Estimates, from a fitted model

Columns: ML-estimated lattice parameter a [Å]; ML-estimated enthalpy of formation ΔH_f [eV/atom]; ML-estimated volume per atom [Å³]; ML-estimated room-temperature thermal conductivity [W/(m K)]; ML-estimated Debye temperature θ_D [K]
tetragonal Be₄Tm₈Ba₅O₂₁ (#87), 8.5, -3.55, 13.26, 2.0, 396
ZrFe4Sn3 (P63/mcm), 6.12, -0.24, 16.57, 6.8, 334
hexagonal Cd₆Fe₆Er (#191), 7.6, 0.00, 16.96, 13, 289
cubic Ni₂SnSi (#225), 4.75, -0.36, 14.13, 54, 343
cubic In₆Ca (#221), 5.15, -0.24, 26.3, 36, 160
K0.47Na0.53ZnF3 (Pm-3m), 4.32, -2.83, 12.58, 3.5, 427
Ta3MnS6 (P63/mcm), 6.01, -1.20, 18.14, 4.7, 284
Dy2AlSi2 (P4/mbm), 6.9, -0.76, 20.0, 18, 377
cubic Ag₂CoKF₆ (#225), 8.1, -1.95, 14.68, 0.9, 224
hexagonal NdB₂ (#191), 3.39, -0.60, 13.10, 30, 560
tetragonal SmSiN (#139), 3.92, -1.19, 16.61, 12, 421
Fe1.88Co0.12N0.636C0.204 (P-31m), 5.36, -0.05, 10.04, 5.0, 436
tetragonal PdSeF (#129), 4.71, -0.92, 17.36, 5.3, 220
rhombohedral V₆Cs₄Te₃O₂₄ (#167), 9.1, -2.09, 17.40, 1.2, 253
rhombohedral PtNiBa₃O₆ (#167), 10.1, -2.16, 15.31, 1.5, 311
tetragonal Zn₂Y₂GeO₇ (#113), 7.6, -2.78, 12.58, 3.4, 462